# Machine-learning estimates

Within ML-r2SCAN+rVV10, the MgB₂Se₆ bilayer (remark: this method failed a lab check) is found to have a separation energy per unit area of 0.264 J m⁻². the W(H) alloy at 650 K was studied in ML-r²SCAN, where its grain boundary segregation free energy equals -1.41 eV. Be₅Zn₇AsP₇ (1 1 0) (P-1) was studied in ML-r²SCAN, where its ionization energy equals 4.90 eV. Zr₁₀TiMoO₁₀ (C2) was studied in ML-r²SCAN, where its estimated E_gap equals 0.00 eV. Within ML-r²SCAN, CaMg₂Zn₂S₅O₄ (I222) (remark: without LO-TO splitting) is found to have a top zone-centre optical mode of 776 cm⁻¹. Within ML-DD-RSH-CAM, O on P's site in Ba2CaAl2P4 (C2/m) (remark: further charges may be stable) is found to have a transition level ε(-/0) measured from the VBM of 1.38 eV. the MnSe bilayer was studied in ML-r2SCAN+rVV10 (remark: this method failed a lab check), where its separation energy per unit area equals 0.350 J m⁻². Substitutional zinc on the tungsten site in La₂Hf₃Zr₆WN₁₆ (P-1) was studied in ML-r2SCAN with HSE06 band edges (remark: further charges may be stable), where its transition level ε(0/+) measured from the VBM equals 0.49 eV.